{"formula": "olivine-structured BeAl2O4(100)/Mo(110) interface", "xc": "ML-r2SCAN+rVV10", "spacing [Å]": 2.02}